Values estimated by a neural network for materials that may not exist:

KPO2F2 (space group Cmcm) / ML-r2SCAN+rVV10 / CBM effective mass 0.59 m0
Ga2SeS (space group P6_3mc) / ML-HSE06 with spin-orbit coupling where it matters, over all directions / CBM effective mass 0.44 m0
K4Zr8Sb4Se15O9 (space group Pc) / ML-r2SCAN+rVV10 / CBM effective mass 0.99 m0
Ba4As4Se11 (space group Pnnm) / ML-r2SCAN+rVV10 / CBM effective mass 0.63 m0
RbCsAs2P (space group Fmmm) / ML-r2SCAN+rVV10 / CBM effective mass 0.63 m0
HfH10C4N16 (space group Cm) / ML-r2SCAN+rVV10 / CBM effective mass 7.0 m0
Ba2Zn3Se5 (space group Pca2_1) / ML-DFT-r2SCAN / CBM effective mass 0.28 m0
H17C18N20F19 (space group P2_1) / ML-r2SCAN+rVV10 / CBM effective mass 11.3 m0
C9H15CoNO7W2 (space group Cc) / ML-r2SCAN+rVV10 / CBM effective mass 18.6 m0
C15H16O5 (space group P-1) / ML-r2SCAN+rVV10 / CBM effective mass 7.5 m0
PbMnTeO6 (space group P312) / ML-r2SCAN+U / CBM effective mass 2.11 m0
BaMgCo2F8 (space group P-1) / ML-r2SCAN+U / CBM effective mass 8.3 m0
CsLi2TlI4 (space group P2/m) / ML-r2SCAN+rVV10 / CBM effective mass 0.58 m0
CaGaO2Br (space group C2/m) / ML-DFT-r2SCAN / CBM effective mass 0.38 m0
NiCoF4 (space group Cmmm) / ML-r2SCAN+U / CBM effective mass 12.5 m0
Ca3HfO5 (space group P-3c1) / ML-DFT-r2SCAN / CBM effective mass 0.82 m0
Ti3Sn3P4O22 (space group C2/m) / ML-DFT-HSE06 / CBM effective mass 6.3 m0
NaHoP4O12 (space group P-1) / ML-DFT-r2SCAN / CBM effective mass 0.53 m0
FrAgCdO2 (space group C2/m) / ML-DFT-r2SCAN / CBM effective mass 0.44 m0
CuBe4O5 (space group P-4m2) / ML-r2SCAN+U / CBM effective mass 3.0 m0
Nd2PmPa3O12 (space group C2/c) / ML-DFT-r2SCAN / CBM effective mass 6.7 m0
Zn2Fe2AsP3O14 (space group P1) / ML-r2SCAN+U / CBM effective mass 0.63 m0
Hg3SrNb2O9 (space group P-3m1) / ML-DFT-r2SCAN / CBM effective mass 0.36 m0
LiNp2PaS6 (space group P21/c) / ML-DFT-r2SCAN / CBM effective mass 10.9 m0